Estimates from a network trained on simulations for real and hypothetical materials (not first-principles results):

We ran ML-r2SCAN+rVV10 on melt-quenched amorphous Hf0.38Al0.36Sc0.15Si0.11O1.745 (remark: a learned potential made the glass) and found that its dens. is 5.93 g/cm^3.
When melt-quenched amorphous Ge23S57Te20 is calculated with ML-r2SCAN+rVV10 (remark: a learned potential made the glass), the dens. is 3.36 g/cm^3.
When amorphous Sc29Sn26In24C21 oxide is calculated with ML-r2SCAN+rVV10 (remark: a learned potential made the glass), the dens. is 5.32 g/cm^3.
We ran ML-r2SCAN+rVV10 on amorphous Si49B27Co24 oxynitride with 15% N (remark: a learned potential made the glass) and found that its dens. is 2.74 g/cm^3.
When melt-quenched amorphous B0.53Bi0.25In0.12Al0.1O1.5 is calculated with ML-r2SCAN+rVV10 (remark: a learned potential made the glass), the dens. is 5.11 g/cm^3.
When melt-quenched amorphous As5P10Se85 is calculated with ML-r2SCAN+rVV10 (remark: a learned potential made the glass), the dens. is 4.07 g/cm^3.
When amorphous Al66Ga17W17 oxide is calculated with ML-r2SCAN+rVV10 (remark: a learned potential made the glass), the dens. is 4.43 g/cm^3.
We ran ML-r²SCAN on a-Co32Fe37P31 (remark: a learned potential made the glass) and found that its dens. is 7.17 g/cm^3.
We ran ML-r2SCAN+rVV10 on melt-quenched amorphous Zn0.67Al0.18Ge0.15O1.24 (remark: a learned potential made the glass) and found that its dens. is 4.85 g/cm^3.
When amorphous Sn79Al11Zr7Zn3 oxide is calculated with ML-r2SCAN+rVV10 (remark: a learned potential made the glass), the dens. is 6.21 g/cm^3.
When melt-quenched amorphous Al0.41Na0.34Ba0.25O1.035 is calculated with ML-r2SCAN+rVV10 (remark: a learned potential made the glass), the dens. is 3.76 g/cm^3.
We ran ML-r2SCAN+rVV10 on amorphous Cr81Si19 oxide (remark: a learned potential made the glass) and found that its dens. is 3.70 g/cm^3.
We ran ML-r2SCAN+rVV10 on melt-quenched amorphous BYBaOxNy (B:Y:Ba = 66:21:13, O:N = 41:59) (remark: a learned potential made the glass) and found that its dens. is 3.70 g/cm^3.
When a-Al12B20Ta5W63 is calculated with ML-r²SCAN (remark: a learned potential made the glass), the dens. is 15.33 g/cm^3.
When melt-quenched amorphous Al0.81Hf0.19O1.595 is calculated with ML-r2SCAN+rVV10 (remark: a learned potential made the glass), the dens. is 4.73 g/cm^3.
We ran ML-r2SCAN+rVV10 on melt-quenched amorphous As52Bi28Sb9Sn11 (remark: a learned potential made the glass) and found that its dens. is 6.56 g/cm^3.